amorphous Ge0.82La0.18O0.995N0.61 by ML-r²SCAN (remark: a learned potential made the glass) -> form. energy -1.73 eV per atom
ReB2 on 6H-SiC(000-1) by ML-r2SCAN with HSE06 band edges (remark: this method failed a lab check) -> Ec − EF at the interface 0.87 eV